However they are worded, all statements below give machine-learned estimates of the named method's results, not calculations or measurements. Some random noise has been added.

The short answer is that the ML-HSE06 complex binding energy (sum of the two neutral formation energies minus that of the neutral pair) for substitutional Bi on the S site and the Cl interstitial on neighbouring sites in WS2 (P63/mmc) is 0.44 eV.
Entry for the nearest-neighbour configuration of Pt occupying one Cd site and an empty Te lattice site in CdTe (remark: all defects neutral): ML-HSE06 defect-defect binding energy = about 1.56 eV.
In the case of the 1NN complex of an extra B atom between lattice sites with C on the O sublattice in In2O3, the pair stabilization energy (energy saved by combining two neutral defects into a neutral complex) from ML-HSE06 is 2.8 eV.
Entry for the Sc_Ga substitutional defect and a single Li atom replacing Ga on neighbouring sites in β-Ga2O3: ML-HSE06 pair binding energy (neutral charge states, negative if unbound) = 0.77 eV.
Evaluating the binding energy (energy released when two neutral defects form a neutral pair) for a single Y atom replacing Mo and Se substituting for S in adjacent positions in the monolayer MoS2 lattice with ML-HSE06 gives 0.6 eV.
In this work, the pair binding strength (energy by which the neutral pair lies below its separate neutral constituents) for the 1NN complex of an extra Al atom between lattice sites with the Li interstitial in α-quartz SiO2 at the ML-HSE06 level is 0.1 eV.
If ML-HSE06 is used for Bi on the Ge sublattice with Sc at an interstitial site as its nearest neighbour in rutile GeO2, the resulting binding energy (cost of moving the two defects far apart, all species neutral) is 0.3 eV.
Within the ML-HSE06 approximation, the binding energy (energy released when two neutral defects form a neutral pair) for a pair of adjacent defects in zinc-blende GaSb comprising the Li interstitial and interstitial Mn takes the value 0.7 eV.
For one Mo atom in an interstitial position and the Nb_Sc substitutional defect side by side in bixbyite Sc2O3, we find the ML-HSE06 defect-pair binding energy (all species neutral, positive for attraction) to be about 0.4 eV.
Evaluating the defect-pair binding energy (all species neutral, positive for attraction) for the P-on-As substitution and an empty In lattice site on neighbouring sites in In0.5Ga0.5As, with In and Ga in alternate (001) planes (the real alloy is mostly random) with ML-HSE06 gives 0.1 eV.
In the case of the F-on-Te substitution directly beside the Hf_Zn substitutional defect in zinc-blende ZnTe, the defect binding energy (pair and separate parts all uncharged, positive means bound) from ML-HSE06 is 1.33 eV.
[ML-HSE06] The pair stabilization energy (energy saved by combining two neutral defects into a neutral complex) for interstitial Pt immediately neighbouring H at a site normally held by C in SiC (P63mc) is 6.9 eV.
